# Values estimated by a neural network (not calculations)

ML-r²SCAN+U predicts that the Ti–V antisite pair in TiVO4 (titanium vanadium oxide) (I41md, no. 109) (charge: 0) has an energy to exchange two nearby atoms of -0.11 eV.
ML-DFT-r2SCAN predicts that the C_Ti + Ti_C antisite pair in Ti3CN (R3m, no. 160) (charge: 0) has an energy to exchange two nearby atoms of 11.42 eV.
ML-DFT-r2SCAN predicts that Fe and W on each other's sites in WFe3 (Pm-3m) (charge: 0) has an energy to exchange two nearby atoms of 0.08 eV.
ML-DFT-r2SCAN gives Ni and B on each other's sites in Sc3TaNiGe5B (Cm) (charge: 0) an energy to exchange two nearby atoms of 0.80 eV.
ML-DFT-r2SCAN gives Ta and Y on each other's sites in YTaO4 (C2/c) (charge: 0) an energy to exchange two nearby atoms of 2.61 eV.
ML-DFT-r2SCAN gives the W_Lu + Lu_W antisite pair in Lu2W3O12 (lutetium tungsten oxide) (Pba2, no. 32) (charge: 0) an energy to exchange two nearby atoms of 5.03 eV.
ML-DFT-r2SCAN gives the Ti_Y + Y_Ti antisite pair in intermetallic YTi2 (Fd-3m, no. 227) (charge: 0) an energy to exchange two nearby atoms of 1.10 eV.
ML-DFT-r2SCAN predicts that Ba and Ge on each other's sites in BaGe2As2 (P42mc) (charge: 0) has an energy to exchange two nearby atoms of 3.89 eV.
ML-DFT-r2SCAN gives the S_Sn + Sn_S antisite pair in Cu3SnS4 (copper tin sulfide) (I-42m, no. 121) (charge: 0) an energy to exchange two nearby atoms of 3.43 eV.
ML-DFT-r2SCAN gives the Co_Zr + Zr_Co antisite pair in Co2ZrSb (cobalt zirconium antimonide) (Fm-3m, no. 225) (charge: 0) an energy to exchange two nearby atoms of 2.65 eV.
ML-DFT-r2SCAN predicts that the Te_P + P_Te antisite pair in TeP2 (Cmc21, no. 36) (charge: 0) has an energy to exchange two nearby atoms of 1.12 eV.
ML-DFT-r2SCAN predicts that the Pt_Fe + Fe_Pt antisite pair in intermetallic Sc2FePt (P4/mmm, no. 123) (charge: 0) has an energy to exchange two nearby atoms of 0.04 eV.